Calculated results with some random noise added

Within approximate HSE06 hybrid DFT, a complex of a gallium atom occupying an aluminum lattice site and a magnesium atom occupying an aluminum lattice site (GaAl–MgAl) in θ-Al2O3 in C2/m is found to have a binding energy (positive if they attract) (Fermi level at mid-gap) of 0.01 eV.
A complex of a zirconium atom occupying a hafnium lattice site and a lithium interstitial defect (Zr_Hf–Li_i) in m-HfO2 was studied in approximate HSE06 hybrid DFT (remark: some electrons of Zr_Hf–Li_i(-1) may be the host's own; some electrons of Li_i(-1) may be the host's own), where its binding energy (positive if they attract) (Zr_Hf(0) + Li_i(-1) → Zr_Hf–Li_i(-1)) equals 0.09 eV.
A complex of a gallium atom occupying a zirconium lattice site and a germanium atom occupying a zirconium lattice site (GaZr–GeZr) in baddeleyite (ZrO2) was studied in approximate HSE06 hybrid DFT (remark: the host may rearrange around Ga_Zr–Ge_Zr(+1); the host may rearrange around Ga_Zr–Ge_Zr(+2)), where its transition level above valence band (+2/+1) equals 0.38 eV.
Within approximate HSE06 hybrid DFT, a hydrogen interstitial defect (H_i) in monoclinic Ga2O3 (remark: at or just beyond a band edge in HSE06) is found to have a transition level above valence band (+1/-1) of 4.8 eV.
Within approximate HSE06 hybrid DFT, a complex of a beryllium atom occupying a gallium lattice site and a beryllium atom occupying a gallium lattice site (BeGa–BeGa) in wurtzite GaN in P6_3mc is found to have a binding energy (positive if they attract) (Be_Ga(-1) + Be_Ga(-1) → Be_Ga–Be_Ga(-2)) of -0.48 eV.
Within approximate HSE06 hybrid DFT, a complex of carbon on the silicon site and a chlorine atom occupying a carbon lattice site (CSi–ClC) in 4H-SiC in P6_3mc (remark: C_Si–Cl_C can rearrange into a lower defect) is found to have a transition level above valence band (+3/+2) of 0.9 eV.
Within approximate HSE06 hybrid DFT, a complex of a calcium atom occupying an aluminum lattice site and a lithium atom occupying an aluminum lattice site (CaAl–LiAl) in wurtzite AlN is found to have a binding energy (positive if they attract) (between neutral defects) of 1.56 eV.